- Pm-3n Nb3Te(111) on P63/mmc AgAlO2(10-10): ML-r2SCAN+rVV10 (remark: this method failed a lab check) W_sep 2.44 J m-2
- Fdd2 Au2O3(010) on P21/m PbTi3O7(001): ML-r2SCAN+rVV10 (remark: this method failed a lab check) W_sep 1.76 J m-2
- Fm-3m Li2S (110) covered by P63/mmc Tb (10-10): ML-r2SCAN+rVV10 (remark: this method failed a lab check) W_sep 1.02 J m-2
- I-4 Cu2ZnSnS4 (100) covered by Im-3m V (100): ML-r2SCAN+rVV10 (remark: this method failed a lab check) W_sep 3.67 J m-2
- P63/mmc InSe(0001) on Pbca ZnSb(100): ML-r2SCAN+rVV10 (remark: this method failed a lab check) W_sep 0.20 J m-2
- Pnma PtSi (100) covered by P213 CoSi (100), lattice match 2: ML-r2SCAN+rVV10 (remark: this method failed a lab check) W_sep 3.09 J m-2
- I4122 CdAs2 (100) covered by R-3c Zr3O (0001), lattice match 2: ML-r2SCAN+rVV10 (remark: this method failed a lab check) W_sep 2.97 J m-2
- P42/mnm MnF2 (101) covered by Fm-3m TiC (100): ML-r2SCAN+rVV10 (remark: this method failed a lab check) W_sep 1.21 J m-2
- Cmcm Pd3S (001) covered by Pm-3m VIr3 (110): ML-r2SCAN+rVV10 (remark: this method failed a lab check) W_sep 3.98 J m-2
- Pnna BiNbO4 (100) covered by Pbam Ru5Si3 (010): ML-r2SCAN+rVV10 (remark: this method failed a lab check) W_sep 1.69 J m-2
- I4/mmm In(101) on I4/mcm W5Si3(101): ML-r2SCAN+rVV10 (remark: this method failed a lab check) W_sep 2.37 J m-2
- P-6m2 InSe (0001) covered by P4/mmm MnIr (101), lattice match 2: ML-r2SCAN+rVV10 (remark: this method failed a lab check) W_sep 1.00 J m-2
- I4/mmm TiAl3 (112) covered by I4/mcm V5Si3 (110): ML-r2SCAN+rVV10 (remark: this method failed a lab check) W_sep 3.78 J m-2
- I-42d ZnSiAs2 (110) covered by R-3 CaSnF6 (01-12): ML-r2SCAN+rVV10 (remark: this method failed a lab check) W_sep 0.51 J m-2
- P213 CoSi (100) covered by Pnma GdScO3 (001): ML-r2SCAN+rVV10 (remark: this method failed a lab check) W_sep 1.93 J m-2
- Pm-3m NiAl (110) covered by P6/mmm TiB2 (10-12): ML-r2SCAN+rVV10 (remark: this method failed a lab check) W_sep 3.48 J m-2